Within ML-r2SCAN+U, Mg$_5$Fe$_4$Si$_6$O$_{20}$ (space group P1) is found to have an E$_f$ of -2.74 eV atom⁻¹.
K2Nb2P2S11 (space group P21/m) was studied in ML-r2SCAN+rVV10, where its E$_f$ equals -0.93 eV atom⁻¹.
LaCoTeO$_6$ (space group P$\bar{3}$1c) was studied in ML-r2SCAN+U, where its E$_f$ equals -2.10 eV atom⁻¹.
HfNiPdFe (space group P$\bar{3}$m1) was studied in ML-r²SCAN, where its E$_f$ equals -0.38 eV atom⁻¹.
Within ML-r2SCAN+rVV10, Na2USnSbTe6 (space group P-1) is found to have an E$_f$ of -0.68 eV atom⁻¹.
TaIBr$_4$ (space group R$\bar{3}$) was studied in ML-r²SCAN, where its E$_f$ equals -0.95 eV atom⁻¹.
Sn$_3$Sb$_4$ (space group P$\bar{3}$m1) was studied in ML-r2SCAN+rVV10, where its E$_f$ equals 0.04 eV atom⁻¹.
Within ML-r²SCAN, Ga$_2$GeIr$_6$O$_{17}$ (space group P1) is found to have an E$_f$ of -1.17 eV atom⁻¹.
Within ML-r²SCAN, SrMg2Sn2 (space group P4/nmm) is found to have an E$_f$ of -0.48 eV atom⁻¹.
Ba$_3$Te$_2$S (space group Immm) was studied in ML-r2SCAN+rVV10, where its E$_f$ equals -2.19 eV atom⁻¹.
Cr4Fe3CoSe4O12 (space group P2/m) was studied in ML-r2SCAN+rVV10, where its E$_f$ equals -1.61 eV atom⁻¹.
Within ML-r²SCAN, ScZnSn (space group P6$_3$/mmc) is found to have an E$_f$ of -0.49 eV atom⁻¹.